Calculated results with some random noise added

Within approximate HSE06, a hydrogen–titanium defect pair (H_i–Ti_Hf) in o-hafnium dioxide in No. 29 (remark: some electrons of Ti_Hf–H_i(-6) may be the host's own; Ti_Hf–H_i(-6) may not be converged) is found to have a charge-state transition level (3-/6-) referenced to the VBM of 6.03 eV.
Hf on Si's site next to interstitial F in alpha-quartz SiO2 in P3221 was studied in approximate HSE06 (remark: the host may rearrange around Hf_Si–F_i(0); Hf_Si–F_i can rearrange into a lower defect), where its charge-state transition level (0/-) referenced to the VBM equals 1.49 eV.
A vacancy–carbon defect pair (VN–CN) in sinoite (disilicon dinitride oxide) was studied in approximate HSE06 (remark: C_N–v_N can rearrange into a lower defect), where its charge-state transition level (-/2-) referenced to the VBM equals 4.89 eV.
A hydrogen–vacancy defect pair (H_i–V_Mo) in molybdenite (molybdenum(IV) sulfide) in No. 194 was studied in approximate HSE06 (remark: v_Mo–H_i(-3) may not be converged), where its charge-state transition level (2-/3-) referenced to the VBM equals 1.95 eV.